Neural-network predictions for possibly hypothetical materials:

ML-rev-vdW-DF2 gives Ge24SSe47 (P1) an estimated band-gap energy of 0.79 eV.

ML-r2SCAN meta-GGA gives SrSc2Te4 (Pnma) a κ_L (avg., isotopically pure, 300 K, r2SCAN-BTE) of 1.70 W m-1 K-1.

ML-r2SCAN+rVV10 gives Rb5BiSe4 (C2/m) an electron effective mass of 1.21 m0.

ML-r2SCAN+rVV10 with HSE06 band edges gives a hexagonal WS2(0001)/fluorite ThO2(110) junction a VBO (WS2 relative to ThO2) of 0.55 eV.

ML-HSE06 hybrid DFT predicts that AgCu3O2 (R-3m) has an estimated band-gap energy of 1.95 eV.

an ML model of the study of adsorption in HSE06+D4 (starting from r2SCAN's structures) gives the HfNbSi(110) surface (I4/mmm) a HSE06+D4 adsorption energy of hydrogen of -1.33 eV.

ML-r2SCAN meta-GGA predicts that Tl3In(AsO4)2 (C2/m) (remark: without LO-TO splitting) has an ω_max(Γ) of 856 cm-1.

ML-r2SCAN meta-GGA gives B2Ir6PRh12Sc6 (Fm-3m) a formation enthalpy of -0.80 eV per atom.

ML-r2SCAN+rVV10 with HSE06 band edges gives the HfSiS/1L phosphorene junction (remark: this method failed a lab check) an E_c − E_F at the interface of 0.79 eV.

ML-HSE06 + SOC gives GaAsP (P fraction 0.4375)/AlAs grown on Hg0.5Zn0.5Te(110) (remark: this method failed a lab check) a VBO (GaAs0.5625P0.4375 relative to AlAs) of 0.42 eV.

ML-RPBE gives the Mg2O4Si(010) surface (Pbam) a RPBE adsorption energy of CO of -0.26 eV.

ML-HSE06 hybrid DFT predicts that Cs2TlInN2 (Ibam) has an estimated band-gap energy of 1.01 eV.

ML-r2SCAN+rVV10 gives a-SiO2-BaO-Nb2O5 (28.2 mol% BaO and 13 mol% Nb2O5, balance SiO2) (remark: a learned potential made the glass) an E_form of -3.07 eV per atom.

ML-r2SCAN+U predicts that AlYF6 (P-31c) has a hole effective mass of 13.7 m0.

ML-HSE06 + SOC predicts that InGaAs (In fraction 0.25)/AlP grown on Ge(110) (remark: this method failed a lab check) has a VBO (In0.25Ga0.75As relative to AlP) of 1.08 eV.

ML-r2SCAN+rVV10 gives I4/mcm Ta2B(001) on P42/mnm MgF2(100) (remark: this method failed a lab check) a separation work of 1.04 J/m2.

ML-r2SCAN+rVV10 gives a-B0.53Bi0.47O1.5 (remark: a learned potential made the glass) a density (d) of 6.26 g/cm³.

ML-r2SCAN meta-GGA predicts that Ag3F11O2Si2 (Cc) (remark: without LO-TO splitting) has an ω_max(Γ) of 1210 cm-1.

ML-HSE06 hybrid DFT gives Cu2F15PdRb3 (Pmma) an estimated band-gap energy of 1.76 eV.

ML-r2SCAN meta-GGA predicts that BaCaSc2Al2 (P21/m) has a formation enthalpy of -0.22 eV per atom.

an ML model of a dielectric-dependent hybrid + SOC gives KTa0.75Nb0.25O3/SrTiO3 grown on SrTiO3(001) (remark: this method failed a lab check) a CBO (SrTiO3 relative to KTa0.75Nb0.25O3) of 0.32 eV.

ML-RPBE predicts that the N4SrZr3(112) surface (I4/mmm) has a ΔE_O (RPBE) of -1.20 eV.

ML-r2SCAN meta-GGA gives CuNi12Zn2Zr (I4/mmm) a compression modulus of 194 GPa.

ML-r2SCAN+rVV10 predicts that Nb2Se6Te (C2/m) has a plasma frequency of 1.87 eV.